Machine-learning estimates, not calculations

orthorhombic ZnAs(100) with an orthorhombic NiB(010) overlayer was studied in ML-r2SCAN+rVV10 (remark: this method failed a lab check: work of separation), where its interfacial work of separation equals 1.28 J m-2.

Cd(0001) on La2SiO5(−101) (X1 oxyorthosilicate structure) was studied in ML-r2SCAN+rVV10 (remark: this method failed a lab check: a work of adhesion's change between two substrates), where its interfacial work of separation equals 0.54 J m-2.

Within ML-r2SCAN+rVV10, cubic HoRh(111) with a hexagonal Ti2AlN(0001) overlayer is found to have an interfacial work of separation of 4.06 J m-2.

rhombohedral RbLuSe2(10-14) with a hexagonal Zn(0001) overlayer was studied in ML-r2SCAN+rVV10 (remark: this method failed a lab check: work of separation), where its interfacial work of separation equals 0.49 J m-2.